Surrogate-model predictions

We ran ML-r2SCAN+rVV10 on hexagonal ScB2(10-11) on top of orthorhombic Ca2SnO4(010) (remark: this method failed a lab check: work of separation) and found that its work of separation W_sep is 2.64 J/m^2.
We ran ML-r2SCAN+rVV10 on orthorhombic PtSi(011) on top of orthorhombic InVO4(010) (remark: this method failed a lab check: work of separation) and found that its work of separation W_sep is 1.74 J/m^2.
We ran ML-r2SCAN+rVV10 on cubic Nb3Te(110) on top of cubic MgSc2S4(110) (remark: this method failed a lab check: work of separation) and found that its work of separation W_sep is 2.23 J/m^2.
When tetragonal In(101) on top of cubic Ir(111) is calculated with ML-r2SCAN+rVV10, the work of separation W_sep is 3.18 J/m^2.
We ran ML-r2SCAN+rVV10 on trigonal AgScSe2(10-10) on top of monoclinic TiS3(001) and found that its work of separation W_sep is 0.26 J/m^2.
We ran ML-r2SCAN+rVV10 on cubic YP(100) on top of rhombohedral LaCuO2(01-12) (remark: this method failed a lab check: work of separation) and found that its work of separation W_sep is 1.15 J/m^2.
When hexagonal Lu(0001) on top of cubic BeS(110) is calculated with ML-r2SCAN+rVV10 (remark: this method failed a lab check: work of separation), the work of separation W_sep is 1.56 J/m^2.
When trigonal Ti3O(10-10) on top of trigonal Ti6O(10-10) is calculated with ML-r2SCAN+rVV10, the work of separation W_sep is 4.95 J/m^2.
We ran ML-r2SCAN+rVV10 on ZnF2(110) covered by K(110) (remark: this method failed a lab check: a work of adhesion's change between two substrates) and found that its work of separation W_sep is 0.84 J/m^2.
When trigonal Ti6O(10-10) on top of tetragonal Mo5Ge3(100) is calculated with ML-r2SCAN+rVV10, the work of separation W_sep is 4.6 J/m^2.
When cubic TmIn3(110) on top of cubic Cu(111) is calculated with ML-r2SCAN+rVV10, the work of separation W_sep is 2.33 J/m^2.
When tetragonal WSi2(101) on top of cubic Cu(100) is calculated with ML-r2SCAN+rVV10, the work of separation W_sep is 3.26 J/m^2.
When orthorhombic LaRh(010) on top of tetragonal LaOBr(001) is calculated with ML-r2SCAN+rVV10 (remark: this method failed a lab check: work of separation), the work of separation W_sep is 0.52 J/m^2.
We ran ML-r2SCAN+rVV10 on orthorhombic Si2N2O(100) on top of rhombohedral KLaTe2(0001) and found that its work of separation W_sep is 0.72 J/m^2.
When Fm-3m Al(100) on I-42d CuGaSe2(103) is calculated with ML-r2SCAN+rVV10 (remark: this method failed a lab check: work of separation), the work of separation W_sep is 1.25 J/m^2.
When cubic ThGe(100) on top of orthorhombic GaO2H(100) is calculated with ML-r2SCAN+rVV10 (remark: this method failed a lab check: work of separation), the work of separation W_sep is 0.75 J/m^2.
We ran ML-r2SCAN+rVV10 on cubic K2Se(110) on top of monoclinic Nb2O5(100) and found that its work of separation W_sep is 0.49 J/m^2.
We ran ML-r2SCAN+rVV10 on hexagonal Ru7B3(10-10) on top of orthorhombic GaO2H(100) (remark: this method failed a lab check: work of separation) and found that its work of separation W_sep is 1.27 J/m^2.
When Fm-3m RbH(110) on F-43m AlSb(110) is calculated with ML-r2SCAN+rVV10, the work of separation W_sep is 1.18 J/m^2.
When hexagonal YSi2(10-11) on top of monoclinic La2Si2O7(011) is calculated with ML-r2SCAN+rVV10 (remark: this method failed a lab check: work of separation), the work of separation W_sep is 0.85 J/m^2.
When TiSi2(010) (Cmcm) on top of cubic Na(100) is calculated with ML-r2SCAN+rVV10, the work of separation W_sep is 1.26 J/m^2.
We ran ML-r2SCAN+rVV10 on Pm-3m Sr3BiN(100) on Ibam Ba2ZnBi2(010) and found that its work of separation W_sep is 0.81 J/m^2.
When Pbcn Mo2C(101) on I41md NbAs(101) is calculated with ML-r2SCAN+rVV10, the work of separation W_sep is 3.92 J/m^2.
We ran ML-r2SCAN+rVV10 on I4/mmm Hf3Te2(001) on Pbca ZnAs(100) (remark: this method failed a lab check: work of separation) and found that its work of separation W_sep is 0.38 J/m^2.
We ran ML-r2SCAN+rVV10 on rhombohedral CaCO3(0001) on top of hexagonal LiNbO2(0001) and found that its work of separation W_sep is 0.74 J/m^2.
When rhombohedral MnTiO3(10-14) on top of monoclinic Cu2SiS3(010) is calculated with ML-r2SCAN+rVV10, the work of separation W_sep is 1.09 J/m^2.
When Cmmm Ta5B6(010) on Imma BaPbO3(121) is calculated with ML-r2SCAN+rVV10 (remark: this method failed a lab check: work of separation), the work of separation W_sep is 3.17 J/m^2.
We ran ML-r2SCAN+rVV10 on orthorhombic CrB(111) on top of monoclinic CuAl(10-1) and found that its work of separation W_sep is 3.01 J/m^2.
When orthorhombic HfGe2(001) on top of monoclinic As2Te3(001) is calculated with ML-r2SCAN+rVV10 (remark: this method failed a lab check: work of separation), the work of separation W_sep is 1.08 J/m^2.
When cubic Ca(111) on top of hexagonal InGaO3(10-12) is calculated with ML-r2SCAN+rVV10 (remark: this method failed a lab check: work of separation), the work of separation W_sep is 3.33 J/m^2.
We ran ML-r2SCAN+rVV10 on P63/mmc Ru(0001) on Im-3m Fe(100) and found that its work of separation W_sep is 4.75 J/m^2.
When α-cristobalite-structured SiO2(101) covered by Sn(100) is calculated with ML-r2SCAN+rVV10 (remark: this method failed a lab check: a work of adhesion's change between two substrates), the work of separation W_sep is 0.26 J/m^2.